Estimated by a model fitted to DFT

Au(111)/Sn-ended CaSnO3(010) stack by ML-r2SCAN+rVV10 (remark: this method failed a lab check: a work of adhesion's change between two substrates) => work of separation (WoS) 1.12 J m⁻²
cubic ThSe(100) on a hexagonal AlB2(10-12) substrate by ML-r2SCAN+rVV10 => work of interfacial separation 2.46 J m⁻²
cubic V3Sb(111) on a cubic Fe3Si(111) substrate by ML-r2SCAN+rVV10 => work of interfacial separation 5.41 J m⁻²
hexagonal CrSb(10-10) on a hexagonal MoN(10-10) substrate by ML-r2SCAN+rVV10 => work of interfacial separation 2.37 J m⁻²
Ce(111)/Ti-ended Ti3AlC2(0001) stack by ML-r2SCAN+rVV10 (remark: this method has passed no lab check, and failed one on pairs that react) => work of separation (WoS) 2.9 J m⁻²
rhombohedral HgIn(10-14) on a cubic Nb3Au(100) substrate by ML-r2SCAN+rVV10 => work of interfacial separation 2.62 J m⁻²
Fm-3m TiN(100) on Pmn21 Cu2CdSiS4(010) by ML-r2SCAN+rVV10 (remark: this method failed a lab check: work of separation) => work of interfacial separation 0.73 J m⁻²
cubic YPtSb(110) on a tetragonal AgInS2(110) substrate by ML-r2SCAN+rVV10 => work of interfacial separation 1.4 J m⁻²
tetragonal TaNi2(112) on a tetragonal NaMgAs(001) substrate by ML-r2SCAN+rVV10 (remark: this method failed a lab check: work of separation) => work of interfacial separation 2.11 J m⁻²
trigonal Ba5Nb4O15(0001) on a monoclinic ScAl3N4(010) [wurtzite (11-20)] substrate by ML-r2SCAN+rVV10 => work of interfacial separation 1.04 J m⁻²
Pb(001)/NbC(001) stack by ML-r2SCAN+rVV10 (remark: this method has passed no lab check, and failed one on pairs that react) => work of separation (WoS) 0.91 J m⁻²
orthorhombic PdSi(011) on a rhombohedral CaCN2(01-12) substrate by ML-r2SCAN+rVV10 (remark: this method failed a lab check: work of separation) => work of interfacial separation 1.05 J m⁻²
P63/mmc NiSb(10-11) on Fm-3m SnTe(100) by ML-r2SCAN+rVV10 (remark: this method failed a lab check: work of separation) => work of interfacial separation 1.42 J m⁻²
monoclinic Ti8Se3(001) on a cubic Ge(110) substrate by ML-r2SCAN+rVV10 (remark: this method failed a lab check: work of separation) => work of interfacial separation 2.45 J m⁻²
P63/mmc La(0001) on I-42d CuAlSe2(101) by ML-r2SCAN+rVV10 (remark: this method failed a lab check: work of separation) => work of interfacial separation 1.73 J m⁻²
Nb(110) on NbC(001) (rock salt structure) by ML-r2SCAN+rVV10 (remark: this method has passed no lab check, and failed one on pairs that react) => work of separation (WoS) 3.65 J m⁻²
tetragonal MoO2(100) on a cubic Cs2PbCl6(111) substrate by ML-r2SCAN+rVV10 (remark: this method failed a lab check: work of separation) => work of interfacial separation 0.21 J m⁻²
cubic Pd3Sn(110) on a cubic SrN2O6(110) substrate by ML-r2SCAN+rVV10 (remark: this method failed a lab check: work of separation) => work of interfacial separation 0.57 J m⁻²
cubic Ag(111) on a cubic Pd13Te3(111) substrate by ML-r2SCAN+rVV10 => work of interfacial separation 2.4 J m⁻²
orthorhombic IrSi(011) on a tetragonal SrGa4(103) substrate by ML-r2SCAN+rVV10 => work of interfacial separation 2.18 J m⁻²
Fd-3m LuIr2(100) on P-4m2 Si3Ge(110) [diamond structure (100)] by ML-r2SCAN+rVV10 (remark: this method failed a lab check: work of separation) => work of interfacial separation 4.72 J m⁻²
cubic VTc(110) on an orthorhombic ScSi(001) substrate by ML-r2SCAN+rVV10 => work of interfacial separation 3.6 J m⁻²
tetragonal In2S3(001) on a tetragonal Cu2ZnSnS4(100) substrate by ML-r2SCAN+rVV10 => work of interfacial separation 0.3 J m⁻²
cubic LaSb(100) on a tetragonal Ba3In2O6(001) substrate by ML-r2SCAN+rVV10 (remark: this method failed a lab check: work of separation) => work of interfacial separation 0.85 J m⁻²
Cmcm Nb2B3(010) on F-43m GaN(100) by ML-r2SCAN+rVV10 (remark: this method failed a lab check: work of separation) => work of interfacial separation 5.15 J m⁻²
cubic RbCl(110) on a cubic ScAuSn(110) substrate by ML-r2SCAN+rVV10 => work of interfacial separation 0.79 J m⁻²
Imma BaAg2(011) on I-4 Ti3Ge(101) by ML-r2SCAN+rVV10 => work of interfacial separation 1.67 J m⁻²
cubic BeSe(100) on a tetragonal RbAlF4(001) substrate by ML-r2SCAN+rVV10 => work of interfacial separation 0.16 J m⁻²
orthorhombic HfSi(110) on a triclinic HfZrO4(001) [baddeleyite (001)] substrate by ML-r2SCAN+rVV10 (remark: this method failed a lab check: work of separation) => work of interfacial separation 1.63 J m⁻²
hexagonal V2AlC(0001) on a TiSi2(021) [Cmcm] substrate by ML-r2SCAN+rVV10 => work of interfacial separation 4.41 J m⁻²
R-3c Ga2O3(01-12) on Pnma NdBO3(100) by ML-r2SCAN+rVV10 => work of interfacial separation 1.54 J m⁻²
orthorhombic Nb3B4(001) on an orthorhombic YF3(010) substrate by ML-r2SCAN+rVV10 (remark: this method failed a lab check: work of separation) => work of interfacial separation 0.9 J m⁻²